Surrogate-model predictions

According to estimated r2SCAN+rVV10, F-43m TiNiSn(110) on C2/m Ga2O3(100) has a work of separation of 1.29 J/m^2.
At the estimated r2SCAN+rVV10 level, P-31c Ti3O(0001) on P-3m1 Ta2C(10-10) shows a work of separation of 7.35 J/m^2.
At the estimated r2SCAN+rVV10 level, the Cu(111)/Bi2O3(−101) interface (remark: this method failed a lab check: a work of adhesion's change between two substrates) shows a work of separation of 0.87 J/m^2.
At the estimated r2SCAN+rVV10 level, Imma BaAg2(011) on P63/mmc Ti2GaC(10-10) shows a work of separation of 1.17 J/m^2.
According to estimated r2SCAN+rVV10, Cmmm Ta5B6(010) on Fm-3m NiSi2(111) has a work of separation of 3.35 J/m^2.
At the estimated r2SCAN+rVV10 level, a film of monoclinic Cu2GeSe3(010) on antiperovskite Na3OCl(110) shows a work of separation of 0.83 J/m^2.
At the estimated r2SCAN+rVV10 level, a film of hexagonal Ru(10-10) on trigonal MgI2(0001) (remark: this method failed a lab check: work of separation) shows a work of separation of 0.54 J/m^2.
According to estimated r2SCAN+rVV10, a film of cubic FeRh(110) on hexagonal Sr(10-11) has a work of separation of 2.06 J/m^2.
According to estimated r2SCAN+rVV10, a film of cubic DyH2(110) on marcasite-type CuSe2(010) has a work of separation of 2.26 J/m^2.
According to estimated r2SCAN+rVV10, a film of cubic Ta3Al2C(100) on orthorhombic BaBr2(100) (remark: this method failed a lab check: work of separation) has a work of separation of 0.88 J/m^2.
According to estimated r2SCAN+rVV10, a film of orthorhombic Pd3S(111) on cubic CsBr(110) (remark: this method failed a lab check: work of separation) has a work of separation of 0.67 J/m^2.
At the estimated r2SCAN+rVV10 level, the Y(0001)/YVO4(110) interface (remark: this method failed a lab check: a work of adhesion's change between two substrates) shows a work of separation of 2.17 J/m^2.
According to estimated r2SCAN+rVV10, a film of orthorhombic Gd3NbO7(100) on rhombohedral MgCN2(11-20) has a work of separation of 1.39 J/m^2.
At the estimated r2SCAN+rVV10 level, a film of rhombohedral LaAlO3(0001) on rhombohedral ZnPdF6(01-12) shows a work of separation of 1.39 J/m^2.
At the estimated r2SCAN+rVV10 level, a film of rhombohedral CuGaO2(01-12) on orthorhombic Rh2S3(100) shows a work of separation of 0.86 J/m^2.
At the estimated r2SCAN+rVV10 level, a film of cubic AgBr(100) on tetragonal Cu2CdSnS4(001) shows a work of separation of 0.5 J/m^2.